# Properties predicted by machine learning

hexagonal SrCuAs(10$\bar{1}$0)/tetragonal Ba$_{2}$Nb$_{5}$O$_{9}$(001) stack by ML-r2SCAN+rVV10 -> shortest distance across 2.11 Å
tetragonal MnIr(110)/tetragonal Ir$_{3}$Si(110) stack by ML-r2SCAN+rVV10 -> shortest distance across 2.48 Å
tetragonal CoF$_{2}$(100)/trigonal Tm$_{2}$O$_{2}$S(0001) stack by ML-r2SCAN+rVV10 -> shortest distance across 1.98 Å
tetragonal BaS$_{3}$(001)/orthorhombic GeAsSe(001) stack by ML-r2SCAN+rVV10 -> shortest distance across 3.31 Å
tetragonal MnPt(110)/tetragonal Mo$_{5}$Si$_{3}$(110) stack by ML-r2SCAN+rVV10 -> shortest distance across 2.45 Å
Fm-3m Rh2P(111) on C2/c Y2SiO5(10-1) by ML-r2SCAN+rVV10 -> shortest distance across 2.09 Å
I4/mmm In(110) on I4/mmm Ba2ZnN2(101) by ML-r2SCAN+rVV10 -> shortest distance across 2.26 Å
P-3m1 La2O2S(01-11) on Cmcm Hf3AlN(001) by ML-r2SCAN+rVV10 -> shortest distance across 2.04 Å
cubic GaSb(110)/cubic Cu$_{3}$NbSe$_{4}$(110) stack by ML-r2SCAN+rVV10 -> shortest distance across 2.44 Å
orthorhombic Li$_{3}$PO$_{4}$(100)/hexagonal ZnO(10$\bar{1}$0) stack by ML-r2SCAN+rVV10 -> shortest distance across 1.90 Å
rhombohedral Ba$_{2}$PCl(0001)/trigonal Pr$_{2}$O$_{2}$Se(0001) stack by ML-r2SCAN+rVV10 -> shortest distance across 2.62 Å
rhombohedral MgPdF$_{6}$(01$\bar{1}$2)/monoclinic ScTaO$_{4}$(010) stack by ML-r2SCAN+rVV10 -> shortest distance across 2.10 Å
trigonal SrMg$_{2}$N$_{2}$(0001)/orthorhombic TiGe$_{2}$(111) stack by ML-r2SCAN+rVV10 -> shortest distance across 1.91 Å
tetragonal Cu$_{2}$HgSiTe$_{4}$(001)/cubic ThP(100) stack by ML-r2SCAN+rVV10 -> shortest distance across 2.34 Å
Cu₂ZnGeS₄(001) covered by orthorhombic BaTiO₃(010) by ML-r2SCAN+rVV10 -> shortest distance across 1.97 Å
tetragonal CuAlTe$_{2}$(001)/rhombohedral SnSb$_{2}$Te$_{4}$(0001) stack by ML-r2SCAN+rVV10 -> shortest distance across 3.40 Å